Estimates for ideal, clean interfaces

We ran estimated r2SCAN+rVV10 on Fm-3m NdS(100) on Pnma Pd3B(001) and found that its separation work is 2 J/m2. We ran estimated r2SCAN+rVV10 on P31c Ge3N4(10-10) on R-3m CuAlO2(01-12) and found that its separation work is 1.4 J/m2. We ran estimated r2SCAN+rVV10 on a CuAu3(111) (Pm-3m)/PdTe(0001) (P6_3/mmc) stack and found that its separation work is 1.9 J/m2. When a LaBi(100) (Fm-3m)/YbSi2(11-21) (P6/mmm) stack is calculated with estimated r2SCAN+rVV10, the separation work is 1.1 J/m2. We ran estimated r2SCAN+rVV10 on a ZrN(100) (Fm-3m)/RbLaSe2(0001) (R-3m) stack (remark: this method failed a lab check: work of separation) and found that its separation work is 0.2 J/m2. When Sb(0001) on Pd-ended PdCoO2(0001) (delafossite structure) is calculated with estimated r2SCAN+rVV10 (remark: this method has passed no lab check, and failed one on pairs that react), the ideal work of separation (W_sep) is 2.6 J/m2. We ran estimated r2SCAN+rVV10 on a ScSi(010) (Cmcm)/TiSi2(010) (Fddd) stack and found that its separation work is 2.6 J/m2. We ran estimated r2SCAN+rVV10 on a Co2MnGa(110) (Fm-3m)/NdGaO3(001) (Pnma) stack (remark: this method failed a lab check: work of separation) and found that its separation work is 2 J/m2. When a Ru7B3(10-10) (P6_3mc)/CaHBr(001) (P4/nmm) stack is calculated with estimated r2SCAN+rVV10 (remark: this method failed a lab check: work of separation), the separation work is 0.5 J/m2. We ran estimated r2SCAN+rVV10 on a ZrTe(10-10) (P-6m2)/Sr3Ti2O7(001) (I4/mmm) stack (remark: this method failed a lab check: work of separation) and found that its separation work is 0.4 J/m2. When a ZrNi3(0001) (P6_3/mmc)/B6O(10-11) (R-3m) stack is calculated with estimated r2SCAN+rVV10 (remark: this method failed a lab check: work of separation), the separation work is 3.9 J/m2. When a RbLaS2(10-14) (R-3m)/ZrS2(0001) (P-3m1) stack is calculated with estimated r2SCAN+rVV10, the separation work is 0.4 J/m2. When Fddd TiSi2(010) on Immm CsS(011) is calculated with estimated r2SCAN+rVV10 (remark: this method failed a lab check: work of separation), the separation work is 0.4 J/m2. When a CuPd(110)/TeO2(101) (paratellurite structure) stack is calculated with estimated r2SCAN+rVV10 (remark: this method failed a lab check: a work of adhesion's change between two substrates), the ideal work of separation (W_sep) is 1 J/m2. We ran estimated r2SCAN+rVV10 on an YB12(110) (Fm-3m)/InSb(110) (F-43m) stack (remark: this method failed a lab check: work of separation) and found that its separation work is 1.4 J/m2. We ran estimated r2SCAN+rVV10 on a Ru2Si(001) (Pnma)/LiF(100) (Fm-3m) stack (remark: this method failed a lab check: work of separation) and found that its separation work is 0.3 J/m2. We ran estimated r2SCAN+rVV10 on a HfMo2(110) (Fd-3m)/RbI(110) (Fm-3m) stack (remark: this method failed a lab check: work of separation) and found that its separation work is 0.8 J/m2. When a Mo3Ga(100) (Pm-3n)/MoGe2(101) (Pnma) stack is calculated with estimated r2SCAN+rVV10, the separation work is 3.9 J/m2. We ran estimated r2SCAN+rVV10 on a BiCuS2(001) (Pnma)/Ba3In2O6(001) (I4/mmm) stack and found that its separation work is 0.5 J/m2. We ran estimated r2SCAN+rVV10 on a Bi4Se3(0001) (R-3m)/Li2O(111) (Fm-3m) stack (remark: this method failed a lab check: work of separation) and found that its separation work is 0.3 J/m2. We ran estimated r2SCAN+rVV10 on Fm-3m TiN(100) on Fm-3m K2SnCl6(100) (remark: this method failed a lab check: work of separation) and found that its separation work is 0.3 J/m2. We ran estimated r2SCAN+rVV10 on a MoSi2(101) (I4/mmm)/Sn(101) (I4_1/amd) stack and found that its separation work is 1.8 J/m2. When a GeTe(11-20) (R3m)/CaCN2(01-12) (R-3m) stack is calculated with estimated r2SCAN+rVV10, the separation work is 0.4 J/m2. When a Mg2PN3(100) (Cmc2_1)/SnNb2O6(100) (C2/c) stack is calculated with estimated r2SCAN+rVV10, the separation work is 1.1 J/m2. We ran estimated r2SCAN+rVV10 on Pmmn Ag3Sn(100) on Pnma CaZrO3(001) (remark: this method failed a lab check: work of separation) and found that its separation work is 0.7 J/m2. When a Ru7B3(0001) (P6_3mc)/CaO2H2(0001) (P-3m1) stack is calculated with estimated r2SCAN+rVV10 (remark: this method failed a lab check: work of separation), the separation work is 0.9 J/m2. When Pnma GeS(100) on Cmce P(010) is calculated with estimated r2SCAN+rVV10, the separation work is 0.4 J/m2. When Pm-3m VIr3(100) on P42/mnm MgF2(110) is calculated with estimated r2SCAN+rVV10 (remark: this method failed a lab check: work of separation), the separation work is 1.1 J/m2. When P4/mmm NbRu(101) on Pm-3m YZn(111) is calculated with estimated r2SCAN+rVV10, the separation work is 3.3 J/m2. We ran estimated r2SCAN+rVV10 on I41md NbP(101) on F-43m HfPdSn(100) (remark: this method failed a lab check: work of separation) and found that its separation work is 2.9 J/m2. We ran estimated r2SCAN+rVV10 on Fm-3m PaAs(100) on P4/mbm Mo3B2(201) and found that its separation work is 3 J/m2. When a Pd3B(110) (Pnma)/Ta2Se3(10-1) (P2_1/m) stack is calculated with estimated r2SCAN+rVV10, the separation work is 1.1 J/m2.